Estimates, from a fitted model

Columns: ML-estimated fundamental gap [eV]; ML-estimated highest zone-center phonon frequency [cm-1]
MnGaInS4: 3.1 360
LaO$_8$Se$_2$V: 2.8 930
Li$_2$MnS$_8$Si$_3$: 3.2 600
Ge$_{0.98}$Si$_{0.02}$O$_2$: 4.9 950
Ag$_5$N$_2$NbO$_8$Te$_2$: 2.5 1000
AgSrO2: 1.3 510
KB$_5$Pb$_{0.25}$Ba$_{0.75}$O$_9$: 3.3 1500
Nb$_2$Sn$_2$S$_7$ (niobium tin sulfide): 1.0 420
HoOSrTe: 1.6 430
AlAsOZn: 2.0 640
TlRbTe$_2$ (thallium rubidium telluride): 0.8 160
CuInSe$_{0.93}$S$_{1.07}$: 1.2 310
CsY$_{0.87}$In$_{0.13}$Te$_3$O$_8$: 3.5 800
AsK$_3$Mo$_3$O$_{13}$: 3.4 1000
SbP (antimony monophosphide): 0.8 310
Cs$_5$Ba$_2$Y$_2$Br$_{15}$ (cesium barium yttrium bromide): 5.5 190